Estimated by a model fitted to DFT

Compound  Functional  Separation work [J m-2]
TiGe2(010) with a TiW(100) [bcc (100)] overlayer  ML-predicted r2SCAN+rVV10  3.35
hexagonal ZnS(10-10) with a MoSe2(0001) overlayer  ML-predicted r2SCAN+rVV10  0.25
AlN(11-20) with a Cs2S(100) overlayer  ML-predicted r2SCAN+rVV10  0.46
Fe3Al2Si4(001) with a HgIn(10-14) overlayer  ML-predicted r2SCAN+rVV10  2.18